Source of all values: a machine-learned model estimating the named method's output, not calculations or measurements. Some random noise has been added.

With the ML-r2SCAN+rVV10 functional, the relaxed work of separation for Ta-terminated Ta2N(0001) coated with Sn(100), with an amount of hydrogen equivalent to 2/3 ML at the boundary (remark: this method has passed no lab check, and failed one on pairs that react) works out to 2.25 J/m^2.
With ML-r2SCAN meta-GGA, the relaxed adhesion energy (work per area to split the interface, minimized over which surface keeps the impurity) for Sc(0001) deposited over 1.6 atoms/nm² of zirconium on B-terminated ZrB2(0001) (remark: not checked against measurements) is 6.04 J/m^2.
The table lists the ML-r2SCAN meta-GGA relaxed film-substrate work of separation for Cu(111)/Ti-terminated Ti2SC(0001) with sulfur at a coverage of 0.58 ML between film and substrate (remark: not checked against measurements) as 1.31 J/m^2.
The ML-r2SCAN+rVV10 result for the relaxed work of adhesion of Al(001) on LiF(001) with 9.9e14 fluorine atoms per square centimetre between them (remark: this method failed a lab check: a work of adhesion's change between two substrates) is 0.5 J/m^2.
The value we adopt for the ML-r2SCAN+rVV10 work of separation (relaxed separated slabs minus the joined interface, per unit area, with the impurity on its preferred side) of the Sn(100)/ZnO(10-10) stack with 10.2 atoms/nm² of chromium between the layers (remark: this method failed a lab check: a work of adhesion's change between two substrates) is 2.0 J/m^2.
Note that the ML-r2SCAN meta-GGA work of separation (relaxed separated slabs minus the joined interface, per unit area, with the impurity on its preferred side) for the Na(110)/SrF2(111) interface with sulfur impurities at 8.3e14 cm⁻² (remark: not checked against measurements) is about 0.17 J/m^2.
As for a layer of Pd(111) on a substrate of baddeleyite-structured ZrO2(111) with 4.0 atoms/nm² of oxygen sandwiched between them (remark: this method failed a lab check: a work of adhesion's change between two substrates), the relaxed work of separation with ML-r2SCAN+rVV10 comes out at 1.1 J/m^2.
Q: What is the ML-r2SCAN+rVV10 relaxed separation work for an overlayer of Rh(111) on α-cristobalite-structured SiO2(111) with 13.3 atoms of hydrogen per square nanometre at the buried interface (remark: this method failed a lab check: a work of adhesion's change between two substrates)? A: 0.7 J/m^2.
Entry for the Os(0001)-on-CaF2(111) interface carrying 7.9 atoms/nm² of boron (remark: this method failed a lab check: a work of adhesion's change between two substrates): ML-r2SCAN+rVV10 relaxed work of separation = about 0.73 J/m^2.
Next is Pd(001) on CdF2(111) with carbon at an areal density of 8.8 nm^-2 trapped beneath the film (remark: not checked against measurements), where ML-r2SCAN meta-GGA puts the relaxed interfacial work of separation at 0.55 J/m^2.
